HgZr4N3 in R3m, (0001) surface / ML-DFT (r2SCAN) / surface formation energy: 1.53 J/m2
Fm-3m Al(110) on I222 Ag2BaSnSe4(010) / ML-r²SCAN+rVV10 (remark: this method failed a lab check) / work per unit area to separate the interface into two free surfaces: 0.85 J/m2
Sc3Hf2Ba3 in P63/mcm, (10-12) surface / ML-r²SCAN+rVV10 / work function Φ: 2.61 eV
Er₃ScS₆ in P2₁/m, #11, Er_Sc–Sc_Er double antisite, charge: 0 / ML-r²SCAN+rVV10 / close anti-site pair energy: 0.17 eV
Al₀.₁₈₇₅Ga₀.₈₁₂₅As₀.₆₂₅P₀.₃₇₅/AlAs₁₋ₓPₓ (x = 0.3125) heterostructure on a (001) GaP₀.₉₃₇₅Sb₀.₀₆₂₅ substrate / ML-HSE06 + spin-orbit coupling (remark: this method failed a lab check) / VBM of the first layer relative to the second layer: 0.44 eV
InₓGa₁₋ₓP (x = 0.5)/Al₀.₀₆₂₅Ga₀.₉₃₇₅As₀.₇₅P₀.₂₅ heterostructure on a (001) GaAs substrate / ML-HSE06 + spin-orbit coupling (remark: this method failed a lab check) / CBM of the second layer relative to the first layer: -0.01 eV
Hf₁₄.₅Al₁₂.₄Te₈.₅O₆₄.₆ glass / ML-r²SCAN+rVV10 (remark: a learned potential made the glass) / mass density (ρ): 6.51 g/cm³
Si₂₂.₉Ge₈.₈Y₂O₆₆.₃ glass / ML-r²SCAN+rVV10 (remark: a learned potential made the glass) / mass density (ρ): 2.79 g/cm³